These calculated values have been blurred a little, so none is exact

* GaP (F-43m), As migration by the interstitial mechanism, zinc-blende, charge +1: approximate DFT-r2SCAN ΔEm for 3D migration 1.23 eV
* Sc2O3 (scandium(III) oxide) (Ia-3), migration of the C_O–Va_O pair, bixbyite, charge state 0: approximate DFT-r2SCAN ΔEm for 3D migration 2.38 eV
* beta-trisilicon tetranitride, (B_Si + C_Si) complex: approximate DFT-HSE06 Eb for B_Si⁻¹ + C_Si⁰ ⇌ (B_Si-C_Si)⁻¹ (positive if bound) -0.46 eV
* wurtzite gallium(III) nitride, (Be_Ga + P_N) complex: approximate DFT-HSE06 (remark: Be_Ga–P_N can rearrange into a lower defect) Eb for neutral defects (positive if bound) 1.38 eV
* diamond cubic elemental silicon (Fd-3m), (Au_Si + Te_Si) complex: approximate DFT-HSE06 Eb for Au_Si⁻¹ + Te_Si⁰ ⇌ (Au_Si-Te_Si)⁻¹ (positive if bound) 1.78 eV
* HfZrO4 (hafnium zirconate) (Pc), (F_O + Ta_Hf) complex, ordered alloy: approximate DFT-HSE06 (remark: F_O–Ta_Hf(-6) may not be converged; some electrons of F_O–Ta_Hf(-6) may be the host's own; some electrons of Ta_Hf(-4) may be the host's own) Eb for Fermi energy at the conduction band edge (positive if bound) 0.9 eV
* Si2N2O (Cmc21), O on N's site next to O on N's site: approximate DFT-HSE06 (remark: the host may rearrange around O_N–O_N(-1)) double acceptor level (-2/-1) above Ev 4.85 eV
* SnO2 (stannic oxide) (P4_2/mnm), migration of the Cl interstitial, rutile, charge state +1: approximate DFT-r2SCAN ΔEm ([0 0 1] direction) 0.92 eV
* zinc-blende GaAs (F-43m), Mg on Ga's site next to Zn on Ga's site: approximate DFT-HSE06 (remark: Mg_Ga–Zn_Ga(-1) may not be converged) Eb for Mg_Ga⁻¹ + Zn_Ga⁻¹ + h⁺ ⇌ (Mg_Ga-Zn_Ga)⁻¹ (positive if bound) -0.12 eV
* molybdenite (molybdenum(IV) sulfide) (P6_3/mmc), (Nb_Mo + Va_S) complex: approximate DFT-HSE06 Eb for Nb_Mo⁻¹ + Va_S⁰ + h⁺ ⇌ (Nb_Mo-Va_S)⁰ (positive if bound) 0.25 eV
* monoclinic HfO2 (P21/c), Al on Hf's site next to Si on Hf's site: approximate DFT-HSE06 Eb for Al_Hf⁻¹ + Si_Hf⁰ ⇌ (Al_Hf-Si_Hf)⁻¹ (positive if bound) 1.32 eV
* sapphire (aluminium oxide), (N_O + Va_O) complex: approximate DFT-HSE06 Eb for N_O⁺¹ + Va_O⁺² ⇌ (N_O-Va_O)⁺³ (positive if bound) -0.14 eV
* YF3 (yttrium trifluoride) (Pnma), migration of the C interstitial, orthorhombic, charge state -2, unpaired electrons: 2: approximate DFT-r2SCAN ΔEm ([0 0 1] direction) 1.04 eV
* HfSiO4 (I41/amd), P on Si's site next to Si on Hf's site: approximate DFT-HSE06 (remark: P_Si–Si_Hf(-5) can rearrange into a lower defect; P_Si–Si_Hf(-5) may not be converged; some electrons of P_Si(-3) may be the host's own) Eb for P_Si⁻³ + Si_Hf⁻² ⇌ (P_Si-Si_Hf)⁻⁵ (positive if bound) 1.4 eV
* monoclinic zirconium oxide, (Va_O + Va_O) complex: approximate DFT-HSE06 Eb for neutral defects (positive if bound) -0.05 eV
* SiC (carborundum) (F-43m), migration of the In interstitial, 3C, charge state +3: approximate DFT-r2SCAN ΔEm for 3D migration 3.84 eV
* ZrSiO4 (I41/amd), F on O's site next to a vacancy of Zr: approximate DFT-HSE06 transition level (-3/-1) above Ev 1.89 eV
* wurtzite zinc(II) oxide, (Na_Zn + S_O) complex: approximate DFT-HSE06 (remark: a level of Na_Zn may be missing) Eb for Na_Zn⁻¹ + S_O⁰ ⇌ (Na_Zn-S_O)⁻¹ (positive if bound) -0.21 eV
* ZnS (F-43m), Mg migration by the interstitial mechanism, zinc-blende, charge +2: approximate DFT-r2SCAN ΔEm for 3D migration 0.83 eV
* zincblende boron nitride, (S_N + H_i) complex: approximate DFT-HSE06 (remark: S_N–H_i(+2) is lower with its parts further apart) Eb for S_N⁺¹ + H_i⁺¹ ⇌ (S_N-H_i)⁺² (positive if bound) -0.94 eV
* wurtzite aluminium nitride, (Mg_Al + Sc_Al) complex: approximate DFT-HSE06 Eb for Mg_Al⁻¹ + Sc_Al⁰ ⇌ (Mg_Al-Sc_Al)⁻¹ (positive if bound) 0.26 eV
* cubic diamond (carbon), (As_C + O_C) complex: approximate DFT-HSE06 (remark: As_C–O_C(-1) is lower with its parts further apart) Eb for As_C⁰ + O_C⁻¹ ⇌ (As_C-O_C)⁻¹ (positive if bound) 5.46 eV
* Ga2O3 (C2/m), Pd migration by the interstitial mechanism, β-phase, charge 0: approximate DFT-r2SCAN ΔEm ([0 1 0] direction) 0.09 eV
* diamond-cubic Ge (Fd-3m), Al on Ge's site next to Al on Ge's site: approximate DFT-HSE06 (remark: Al_Ge–Al_Ge(0) may not be converged) Eb for neutral defects (positive if bound) 0.13 eV